{"formula": "amorphous Sb23Si21S56", "xc": "ML-r²SCAN+D3", "remark": "a learned potential made the glass", "estimated band gap excluding tail states [eV]": 2.05}
{"formula": "glassy Si17Te71Se12", "xc": "ML-HSE06 hybrid DFT", "remark": "a learned potential made the glass", "estimated band gap excluding tail states [eV]": 1.51}
{"formula": "amorphous As61Y22La17 oxynitride with 31% N", "xc": "ML-HSE06 hybrid DFT", "remark": "a learned potential made the glass", "estimated band gap including tail states [eV]": 3.67}
{"formula": "amorphous Si8Se92", "xc": "ML-r²SCAN+D3", "remark": "a learned potential made the glass", "estimated band gap excluding tail states [eV]": 1.73}
{"formula": "amorphous Sb27Si4Se69", "xc": "ML-r²SCAN+D3", "remark": "a learned potential made the glass", "estimated band gap excluding tail states [eV]": 1.18}
{"formula": "glassy Si0.53Al0.47O1.015N0.5", "xc": "ML-HSE06 hybrid DFT", "remark": "a learned potential made the glass", "estimated band gap including tail states [eV]": 4.47}
{"formula": "glassy 40.8Al2O3·59.2SiO2", "xc": "ML-HSE06 hybrid DFT", "remark": "a learned potential made the glass", "estimated band gap including tail states [eV]": 5.63}
{"formula": "glassy As45Se55", "xc": "ML-r²SCAN+D3", "remark": "a learned potential made the glass", "estimated band gap excluding tail states [eV]": 1.67}
{"formula": "amorphous As11Sb8Se49S32", "xc": "ML-r²SCAN+D3", "remark": "a learned potential made the glass", "estimated band gap excluding tail states [eV]": 1.56}
{"formula": "glassy Si0.59Sr0.27Ta0.14O1.354N0.297", "xc": "ML-HSE06 hybrid DFT", "remark": "a learned potential made the glass", "estimated band gap including tail states [eV]": 4.16}
{"formula": "glassy Si93Sb7", "xc": "ML-r²SCAN+D3", "remark": "a learned potential made the glass", "estimated band gap excluding tail states [eV]": 1.70}
{"formula": "glassy Ga16Sb37Te15S32", "xc": "ML-HSE06 hybrid DFT", "remark": "a learned potential made the glass", "estimated band gap excluding tail states [eV]": 1.60}
{"formula": "glassy 33.8Al2O3·46.2SiO2·20Sc2O3", "xc": "ML-r2SCAN meta-GGA", "remark": "a learned potential made the glass", "estimated band gap including tail states [eV]": 4.27}
{"formula": "glassy 29.5Y2O3·22Al2O3·34.8SiO2·13.6MgO", "xc": "ML-HSE06 hybrid DFT", "remark": "a learned potential made the glass", "estimated band gap including tail states [eV]": 5.42}
{"formula": "glassy Ta0.46Si0.35Al0.19O1.181N0.636", "xc": "ML-HSE06 hybrid DFT", "remark": "a learned potential made the glass", "estimated band gap including tail states [eV]": 3.37}
{"formula": "amorphous Si89Sr6La5 oxide", "xc": "ML-r2SCAN meta-GGA", "remark": "a learned potential made the glass", "estimated band gap including tail states [eV]": 4.53}